Surrogate-model predictions

{"compound": "rock-salt MgO", "system": "migration of the Co interstitial, 3+ charge state", "method": "estimated r2SCAN meta-GGA", "migration barrier [eV]": 0.93}
{"compound": "cubic AsGa", "system": "Nb-vacancy pair (Nb(Ga)–V(Ga))", "method": "surrogate HSE06 hybrid DFT", "remark": "shallow levels aren't counted", "acceptor level (0/1-) above E_v [eV]": 0.25}
{"compound": "4H-CSi", "system": "P-Te pair (P(C)–Te(Si))", "method": "estimated HSE06 hybrid DFT", "E_b (positive = bound) for P(C)^{1+} + Te(Si)^{2+} → (P(C)-Te(Si))^{3+} [eV]": -1.21}
{"compound": "diamond cubic Si", "space_group": "Fd-3m", "system": "Lu-Cu pair (Lu(Si)–Cu(i))", "method": "ML-HSE06 hybrid DFT", "remark": "shallow levels aren't counted", "double donor level (2+/1+) below E_c [eV]": 1.07}
{"compound": "zinc-blende SZn", "space_group": "F-43m", "system": "Al-Ti pair (Al(Zn)–Ti(Zn))", "method": "surrogate HSE06 hybrid DFT", "E_b (positive = bound) for Al(Zn)^{1+} + Ti(Zn)^{1-} → (Al(Zn)-Ti(Zn))^{0} [eV]": 0.51}
{"compound": "HfO4Zr", "space_group": "Pc", "system": "Al-I pair (Al(Hf)–I(O)), an ordered alloy", "method": "estimated HSE06 hybrid DFT", "remark": "shallow levels aren't counted", "transition level (4+/2+) below E_c [eV]": 4.54}
{"compound": "α-Al2O3", "space_group": "R-3c", "system": "Fe-vacancy pair (Fe(Al)–V(Al))", "method": "ML-estimated HSE06 hybrid DFT", "remark": "shallow levels aren't counted", "double donor level (2+/1+) above E_v [eV]": 0.61}
{"compound": "monoclinic O2Zr", "space_group": "P21/c", "system": "As-N pair (As(O)–N(O))", "method": "ML-HSE06 hybrid DFT", "remark": "shallow levels aren't counted", "transition level (6+/4+) above E_v [eV]": 1.29}